Machine-learning estimates, not calculations

PrH$_{2}$ (111) (Fm$\bar{3}$m) on top of Bi$_{2}$Te$_{2}$Se (0001) (R$\bar{3}$m) was studied in estimated r²SCAN+rVV10 (remark: this method failed a lab check: work of separation), where its ideal work of separation equals 0.66 J m⁻².